Surrogate-model predictions

ML-r2SCAN+rVV10 run on ZrSi(001)/MgCu2(100) stack finished: work of separation = 2.59 J/m²
ML-r2SCAN+rVV10 run on Mo(100)/LaRh2(100) stack finished: work of separation = 4.12 J/m²
ML-r2SCAN+rVV10 run on LaTe(100)/Nb3S4(11-20) stack finished: work of separation = 1.14 J/m²
ML-r2SCAN+rVV10 run on Pm-3m TbMg(100) on P4/mmm FePt(001) finished: work of separation = 4.14 J/m²
ML-r2SCAN+rVV10 run on Sn(100)/BiSe2(100) stack (remark: this method failed a lab check: work of separation) finished: work of separation = 0.81 J/m²
ML-r2SCAN+rVV10 run on Pm-3m ScPt3(111) on I4/mmm MoSi2(101) finished: work of separation = 3.89 J/m²
ML-r2SCAN+rVV10 run on TiGa3(001)/OsAs2(010) stack (remark: this method failed a lab check: work of separation) finished: work of separation = 2.6 J/m²
ML-r2SCAN+rVV10 run on AgAlTe2(101)/YPO4(100) stack finished: work of separation = 0.49 J/m²
ML-r2SCAN+rVV10 run on TeO3(10-11)/SiO2(101) [I-42d] stack finished: work of separation = 2.85 J/m²
ML-r2SCAN+rVV10 run on Pm-3m YAg(100) on R-3c Ga2O3(01-12) (remark: this method failed a lab check: work of separation) finished: work of separation = 3.47 J/m²
ML-r2SCAN+rVV10 run on Pm-3m TmIn3(111) on Cmcm Zr3AlN(001) finished: work of separation = 2.55 J/m²
ML-r2SCAN+rVV10 run on anti-rutile-type Ti2N(110) with a Ga(010) overlayer (remark: this method has passed no lab check, and failed one on pairs that react) finished: work of separation = 3.27 J/m²